Estimates, from a fitted model

# ML-estimated room-temperature thermal conductivity [W/(m K)]; ML-estimated Debye temperature [kelvin]
GaAsRu, 6.2 356
Cs2PbF6, 1.17 138
Ta4GeTe4, 1.55 174
CdSnP0.4As1.6, 2.89 229
Cs1.5Rb0.5AgBiBr6, 0.296 134
CuCo0.39Sn1.61S4, 1.08 288
Au0.96Cu0.04I, 0.63 88.1
Eu0.01Nb2O7Sr1.99, 1.41 427